Na2CuPd2O6 [C2/m] was studied in ML-r2SCAN+U, where its cell volume per atom equals 11.7 Å^3/atom.

C45H27SrBr6 [P1] was studied in ML-r2SCAN+rVV10, where its cell volume per atom equals 11.6 Å^3/atom.

TlCu7Zn8O16 [C2/m] was studied in ML-r2SCANh, where its cell volume per atom equals 10.7 Å^3/atom.

Within ML-r2SCAN, BaSr7PbTi7O24 [P1] is found to have a cell volume per atom of 12.4 Å^3/atom.

W3AsO12(NO2) [R-3m] was studied in ML-r2SCAN+U, where its cell volume per atom equals 13.5 Å^3/atom.

Within ML-r2SCAN, Ba2MgRh3As4 [Pmm2] is found to have a cell volume per atom of 21.7 Å^3/atom.

Within ML-r2SCAN, LiHf2N3 [P21/c] is found to have a cell volume per atom of 11.3 Å^3/atom.

Ca5La3Ta3Fe2O19 [P-1] was studied in ML-r2SCAN+U, where its cell volume per atom equals 13.0 Å^3/atom.

MgNi2Te [P-4] was studied in ML-r2SCAN+rVV10, where its cell volume per atom equals 16.4 Å^3/atom.

SmLu3B8Rh8C4 [I4/mmm] was studied in ML-r2SCAN, where its cell volume per atom equals 12.1 Å^3/atom.

Within ML-r2SCAN+rVV10, RbKIn2Cl8 [I-4] is found to have a cell volume per atom of 30.7 Å^3/atom.

Ta6C2NCl6 [C2/m] was studied in ML-r2SCAN+rVV10, where its cell volume per atom equals 17.8 Å^3/atom.